Estimates, from a fitted model

For each compound: ML-estimated cell parameter a [Å]; ML-estimated Debye temperature θ_D [kelvin]; ML-estimated polycrystalline bulk modulus [GPa]
Im-3m Ce4Rh7Sb6: 7.38 260 115
Yb₄Ir₃Ni (#123): 4.258 180 120
TbMgPO (#129): 3.960 430 100
La₂.₇Zn₀.₃Te₄ (#220): 12.22 200 51
CaNiSnH (#129): 4.113 300 63
RbTb₀.₉₈Ce₀.₀₂Se₂ (#166): 4.213 220 39.2
BiCl₆Rb₂ (#141): 10.02 150 13.5
DyBPt (#189): 6.37 260 157
Fm-3m Ti0.9Zr0.1N: 4.575 800 293
Pm-3m SiCH5Br3F2: 8.63 150 6.9
S₅In₅Al₁₂Ir₄Si₆ (#123): 4.457 320 95
Ti₀.₂₇Fe₁.₇₃O₃ (#148): 6.57 580 200
DyH₀.₄O₁.₆ (#225): 6.241 390 137
CaTl₂ (#194): 4.866 160 37.0
MnCu₁.₅₇Ni₀.₄₃Sb (#216): 6.234 230 94
La₆NiGe₀.₆Sn₁.₄S₁₄ (#173): 10.78 270 59
LaB₂Pt₂N (#139): 3.928 330 208
K₅Pr₄Si₄O₁₆F (#82): 9.14 430 88
LiPdAlCl₆ (#163): 6.54 230 22.5
ScP₀.₇₅As₁.₂₅Pd₅ (#139): 7.87 240 149
Te₁.₈₃₈₆Ag₀.₇₃₆In₁.₀₁₁Cu₀.₂₉₇Se₀.₁₁₇₄ (#122): 6.46 170 38.1
P6/mmm Dy3Co11Bi4: 5.848 250 115
Sn₅Rh₆Si₂ (#189): 6.76 320 152
SmPbPd (#194): 7.10 200 85
SrPRh (#194): 4.895 280 96
NdHS (#216): 4.453 360 87
Im-3 YRu3PdP12: 8.31 540 161
ZrCuRh₂ (#216): 5.479 360 188
SrGa₂Te₃.₉₄S₀.₀₆ (#140): 8.75 180 27.3
SrSe₀.₈₆S₀.₁₄ (#216): 7.23 260 47.9
Ce₂PI₂ (#164): 4.206 150 24.5
MgB₄Si (#216): 6.207 930 150